- amorphous Sc2Ca2O5 on Si: ML-r2SCAN with hybrid band edges, after melting in r2SCAN (remark: this method failed a lab check) CBO (Sc2Ca2O5 relative to Si) 1.6 eV
- amorphous Al0.6Mg0.4O1.3 on monolayer MoTe2: ML-r2SCAN with hybrid band edges (remark: a learned potential made the glass; this method failed a lab check) CBO (Al0.6Mg0.4O1.3 relative to MoTe2) 2.1 eV
- a-BO1.29N0.14/4H-SiC interface: ML-r2SCAN with hybrid band edges (remark: a learned potential made the glass; this method failed a lab check) CBO (B1O1.29N0.14 relative to 4H-SiC) 3.6 eV
- a-Hf0.7Al0.3O1.5/4H-SiC interface: ML-r2SCAN with hybrid band edges (remark: a learned potential made the glass; this method failed a lab check) CBO (Hf0.7Al0.3O1.5 relative to 4H-SiC) 0.9 eV
- a-Zr0.7Al0.3O1.13N0.48/GaN interface: ML-r2SCAN with hybrid band edges (remark: a learned potential made the glass; this method failed a lab check) CBO (Zr0.7Al0.3O1.13N0.48 relative to GaN) 0.9 eV
- a-Y0.6Si0.4Se1.7/1L-MoS2 interface: ML-r2SCAN with hybrid band edges (remark: a learned potential made the glass; this method failed a lab check) CBO (Y0.6Si0.4Se1.7 relative to MoS2) 1.7 eV
- amorphous Sn0.6Ti0.4O2 on GaN: ML-r2SCAN with hybrid band edges (remark: a learned potential made the glass; this method failed a lab check) CBO (Sn0.6Ti0.4O2 relative to GaN) 0.0 eV
- amorphous Dy0.8Si0.2O1.6 on AlGaAs2: ML-r2SCAN with hybrid band edges (remark: a learned potential made the glass; this method failed a lab check; 4f levels left out) CBO (Dy0.8Si0.2O1.6 relative to AlGaAs2) 1.5 eV
- a-B0.9Co0.1O1.5/In2AsP interface: ML-r2SCAN with hybrid band edges (remark: a learned potential made the glass; this method failed a lab check) CBO (B0.9Co0.1O1.5 relative to In2AsP) 4.5 eV
- a-Tm2O5/GaN interface: ML-r2SCAN with hybrid band edges (remark: a learned potential made the glass; this method failed a lab check; 4f levels left out) CBO (Tm2O5 relative to GaN) 1.9 eV
- amorphous Ta2Ti2O9 on GaAs: ML-r2SCAN with hybrid band edges (remark: a learned potential made the glass; this method failed a lab check) CBO (Ta2Ti2O9 relative to GaAs) 0.9 eV
- amorphous Hf0.6Si0.4O1.71N0.19 on GaN: ML-r2SCAN with hybrid band edges (remark: a learned potential made the glass; this method failed a lab check) CBO (Hf0.6Si0.4O1.71N0.19 relative to GaN) 2.4 eV
- a-Er0.5Zn0.5O0.91N0.23/4H-SiC interface: ML-r2SCAN with hybrid band edges (remark: a learned potential made the glass; this method failed a lab check; 4f levels left out) CBO (Er0.5Zn0.5O0.91N0.23 relative to 4H-SiC) -1.0 eV
- a-Nd0.6Ta0.4O1.9/GaN interface: ML-r2SCAN with hybrid band edges (remark: a learned potential made the glass; this method failed a lab check; 4f levels left out) CBO (Nd0.6Ta0.4O1.9 relative to GaN) 1.7 eV
- a-Nd0.8Ge0.2O1.6/4H-SiC interface: ML-r2SCAN with hybrid band edges (remark: a learned potential made the glass; this method failed a lab check; 4f levels left out) CBO (Nd0.8Ge0.2O1.6 relative to 4H-SiC) 0.2 eV
- amorphous Si0.6Y0.4O0.72N0.72 on GaN: ML-r2SCAN with hybrid band edges (remark: a learned potential made the glass; this method failed a lab check) CBO (Si0.6Y0.4O0.72N0.72 relative to GaN) 2.0 eV